{"formula": "bcc Ta (100) on orthorhombic Rb₂PtS₂ (001)", "xc": "ML-r²SCAN+rVV10", "remark": "this method failed a lab check", "work of separation (WoS) [J m-2]": 0.48}
{"formula": "LaCuAl", "sg": "Pmc21", "xc": "ML-r2SCAN meta-GGA", "enthalpy of formation [eV per atom]": -0.38}
{"formula": "ZrO₂ with a ZnLa overlayer", "xc": "ML-r2SCAN meta-GGA", "remark": "a learned potential made the glass; this method failed a lab check", "EWF [eV]": 3.58}
{"formula": "glassy Ge–Si–Se (27 at.% Ge, 23 at.% Si and 50 at.% Se)", "xc": "ML-r²SCAN+rVV10", "remark": "a learned potential made the glass", "volumetric mass density [g/cm³]": 3.98}
{"formula": "glassy Zr₀.₅₆Si₀.₃₂Nb₀.₁₂Ox", "xc": "ML-r²SCAN+rVV10", "remark": "a learned potential made the glass", "formation energy relative to the pure elements [eV per atom]": -3.30}
{"formula": "K2LiInSb2", "sg": "Ibam", "xc": "ML-r²SCAN+rVV10", "valence-band hole effective mass [m0]": 0.67}
{"formula": "In₀.₄₃₇₅Ga₀.₅₆₂₅As₀.₄₃₇₅Sb₀.₅₆₂₅/Zn₀.₀₆₂₅Cd₀.₅₆₂₅Mg₀.₃₇₅S₀.₃₇₅Te₀.₆₂₅ heterojunction (substrate: AlP₀.₃₁₂₅Sb₀.₆₈₇₅(001))", "xc": "ML-HSE06 + spin-orbit coupling", "remark": "this method failed a lab check", "VBO (In₀.₄₃₇₅Ga₀.₅₆₂₅As₀.₄₃₇₅Sb₀.₅₆₂₅ relative to Zn₀.₀₆₂₅Cd₀.₅₆₂₅Mg₀.₃₇₅S₀.₃₇₅Te₀.₆₂₅) [eV]": 0.95}
{"formula": "Hg1 La1 O2 Po2 Sr1 Y1", "sg": "P4mm, no. 99", "xc": "ML-r2SCAN meta-GGA", "valence-band hole effective mass [m0]": 0.38}
{"formula": "antifluorite Rh₂P (100) on DyTaO₄ (010) (P2₁/c), lattice match 2", "xc": "ML-r²SCAN+rVV10", "remark": "this method failed a lab check", "work of separation (WoS) [J m-2]": 1.39}
{"formula": "Pt₂Si (100)/Zn (0001) interface", "xc": "ML-r²SCAN+rVV10", "remark": "this method failed a lab check", "interfacial cleavage energy [J m-2]": 2.17}
{"formula": "4H SiC(0001)A on R-3m KLaTe2(10-11)", "xc": "ML-r²SCAN+rVV10 with HSE06 band edges", "VBO (SiC relative to KLaTe₂) [eV]": -0.46}
{"formula": "Co1 Ga3 O10 Si2", "sg": "P2₁2₁2, no. 18", "case": "neutral vacancy on the oxygen sublattice, at the O-rich extreme", "xc": "ML-HSE06 hybrid DFT", "E_f [eV]": 3.57}
{"formula": "In0.3125Ga0.6875As0.3125Sb0.6875/GaSb on GaSb(110)", "xc": "ML-HSE06 + spin-orbit coupling", "remark": "this method failed a lab check", "CBO (GaSb relative to In₀.₃₁₂₅Ga₀.₆₈₇₅As₀.₃₁₂₅Sb₀.₆₈₇₅) [eV]": 0.43}
{"formula": "Fe27 O1 Sn25", "sg": "P1, no. 1", "case": "(001) facet", "xc": "ML-RPBE", "OH adsorption energy using the revised PBE functional of Hammer, Hansen and Nørskov [eV]": 0.12}
{"formula": "CaMgAuAg", "sg": "F-43m", "xc": "ML-r2SCAN meta-GGA", "enthalpy of formation [eV per atom]": -0.44}
{"formula": "Rh host with Pd solute at T = 500 K", "xc": "ML-r2SCAN meta-GGA", "Gibbs free energy of grain boundary segregation [eV]": -0.24}
{"formula": "Ta2Ni on AlN(10-10)", "xc": "ML-r2SCAN meta-GGA", "γ_int [J m-2]": 2.46}
{"formula": "rock salt-structured TaN (110)/Rh (001) interface", "xc": "ML-r²SCAN+rVV10", "remark": "this method failed a lab check", "interfacial cleavage energy [J m-2]": 5.00}
{"formula": "B6 La2 Pd9", "sg": "P6/mmm, no. 191", "xc": "ML-r2SCAN meta-GGA", "enthalpy of formation [eV per atom]": -0.46}
{"formula": "CdFeO3", "sg": "Pnma", "xc": "ML-r2SCAN meta-GGA", "predicted bandgap [eV]": 0.00}
{"formula": "PdSb₂ contact to c-BN (001)", "xc": "ML-r2SCAN meta-GGA", "γ_int [J m-2]": 5.07}
{"formula": "monolayer ZrS3 on Os(0001)", "xc": "ML-r²SCAN+rVV10", "Wad (unrelaxed) [J m-2]": 2.80}
{"formula": "In1 Nd1 Sc1", "sg": "P4/nmm, no. 129", "xc": "ML-r2SCAN meta-GGA", "G-modulus [GPa]": 28.7}
{"formula": "O1 S2 Se1 Si2", "sg": "P4̄n2, no. 118", "xc": "ML-r2SCAN meta-GGA", "high-frequency dielectric constant": 3.91}